ML estimates for known or invented materials.

Calculations on tetragonal Ca<sub>3</sub>Rh<sub>2</sub>Cu intermetallic [P4/mmm] with ML-r²SCAN yield a plasma energy of 4.6 eV.

Calculations on rhombohedral ScZnMo intermetallic [R-3m] with ML-r²SCAN yield a plasma energy of 3.4 eV.

With ML-r²SCAN, we obtain for orthorhombic TaNb<sub>2</sub>W<sub>2</sub> intermetallic [Cmcm] a resistivity ρ at 300 K of 10 μΩ cm.

Calculations on a zinc interstitial in tetragonal Li<sub>8</sub>N<sub>2</sub>Se [I4<sub>1</sub>md] (at the chemical potential limit most favorable to the defect) with ML-r2SCAN with HSE06 band edges (remark: further charges may be stable) yield a formation energy ΔE<sub>f</sub> with the Fermi level at the center of the bandgap of 2.6 eV.

Calculations on an yttrium substitutional on calcium in monoclinic Ca<sub>3</sub>AlN<sub>3</sub> (calcium aluminum nitride) [P2<sub>1</sub>/c] (at the chemical potential limit most favorable to the defect) with ML-r2SCAN with HSE06 band edges (remark: further charges may be stable) yield a formation energy ΔE<sub>f</sub> with the Fermi level at the center of the bandgap of 0.2 eV.

Calculations on tetragonal Bi<sub>3</sub>In<sub>6</sub>Mg<sub>3</sub>Ca<sub>6</sub>N<sub>5</sub> [P4/mmm] with ML-r²SCAN yield an estimated E<sub>gap</sub> of 0.0 eV.

With ML-r²SCAN, we obtain for manganese in silver at 500 K a grain boundary segregation free energy of 0.0 eV.

With ML-HSE, we obtain for antisite tantalum on the nickel sublattice in orthorhombic Ta<sub>2</sub>Ni<sub>3</sub>Se<sub>8</sub> (tantalum nickel selenide) [Pbam] (remark: further charges may be stable) a charge-state transition level (+/0) referenced to the VBM of 0.9 eV.

Calculations on monoclinic Pd<sub>3</sub>Ag<sub>2</sub>Ga<sub>8</sub> intermetallic [P2/m] with ML-r²SCAN yield a formation energy of -0.2 eV atom⁻¹.

With ML-r²SCAN, we obtain for non-crystalline Si<sub>0.14</sub>As<sub>0.35</sub>S<sub>0.51</sub> (remark: a learned potential made the glass) an ε<sub>s</sub> of 7.4.

Calculations on a-Co<sub>0.65</sub>Zr<sub>0.24</sub>W<sub>0.11</sub> with ML-r²SCAN (remark: a learned potential made the glass; the modulus is about 15% above a fully relaxed glass's) yield a Young's modulus of 133 GPa.

Calculations on the (001) surface plane of monoclinic Fe<sub>2</sub>CoGa<sub>4</sub> intermetallic [C2/m] with ML-r²SCAN yield a H adsorption energy (r2SCAN) of -0.5 eV.